ML estimates for real and hypothetical materials

Calculations on Au7Al [Fm-3m] with ML-DFT-r2SCAN yield a bulk modulus B of 153 GPa.
Calculations on the (211) surface of Y9Be2B7O6 [P4/mbm] with ML-RPBE yield a RPBE adsorption energy of H of -0.9 eV.
Calculations on Ac2Te3 [Pnma] (temp. 300 K) with ML-DFT-r2SCAN yield a lattice thermal conductivity without isotope scattering of 1.3 W m⁻¹ K⁻¹.
With ML-r2SCAN with HSE06 band edges, we obtain for a S_O center in Ca3ZrGe2O9 [P21/c] (under the most favorable growth conditions for the defect) (remark: further charges may be stable) a formation energy for EF in the middle of the band gap of 1.7 eV.
With ML-r2SCAN+rVV10 with HSE06 band edges, we obtain for a Ga_Y center in SrY2S4 [Cmcm] (remark: further charges may be stable) a (+/0) charge transition level above the VBM of 0.4 eV.
With ML-r2SCAN with HSE06 band edges, we obtain for a N_i center in Zr3BN5 [P4/ncc] (remark: further charges may be stable) a (0/−) charge transition level above the VBM of 1.1 eV.
With ML-r2SCAN+rVV10, we obtain for Tl (0001) on a B-ended rhenium diboride-structured ReB2 (0001) substrate (remark: this method failed a lab check) a reversible work per unit area to separate the interface into two free surfaces of 1.0 J m-2.
With ML-r2SCAN+rVV10 with HSE06 band edges, we obtain for Ba (110) on a rock salt-structured MgO (001) substrate an n-type SBH of 2.1 eV.